Estimates, from a fitted model

For each compound: ML-estimated thermal conductivity [W/mK]; ML-estimated energy of formation [eV/atom]; ML-estimated volume per atom [Å³]
YHSe is 5.01 -1.59 17.04
AuBr₅Na₂ is 0.52 -0.98 29.9
Zn3GaSb3 is 3.42 -0.15 25.4
CaGa₄Se₇ is 0.90 -1.02 25.0
Bi₂GaHo is 14.1 -0.56 27.6
CaNi₅P₃ is 11.1 -0.76 13.01
SmTe₂Tl is 0.92 -1.18 34.6
Er₃Ho₅O₁₂ is 5.6 -3.90 14.67
Sb₂Te₀.₄Se₂.₆ is 0.77 -0.23 27.7
LiY0.7Lu0.3Cl4 is 1.24 -2.44 24.2
Cr₃Sb₂ [R3̄m, No. 166] is 3.81 -0.06 17.64
AgSe is 2.35 -0.10 22.7
Al₀.₆₈Ga₀.₃₂N is 30.2 -1.36 10.76
MgTe₀.₉₈O₀.₀₂ is 5.2 -1.09 32.3
CaLa₂S₆Ti is 1.01 -2.14 22.4
AsSe₅Ta is 1.30 -0.44 25.4
Sn₀.₈₉Ge₀.₁₁Te is 1.55 -0.30 31.2
Cd0.52Mn0.48S is 3.31 -0.87 23.0
InSnTe₃ is 0.56 -0.28 32.9
SrHg2Sb2 is 1.04 -0.43 29.4
Ba₀.₀₆Sr₀.₉₄SnO₃ is 3.71 -2.61 13.17
Bi₄Hf₃Ni₃ is 2.33 -0.43 20.1
La0.005Sr1.995Nb2S7 is 0.76 -1.56 22.7
Au₅Gd₃O₁₂ is 3.86 -1.65 13.24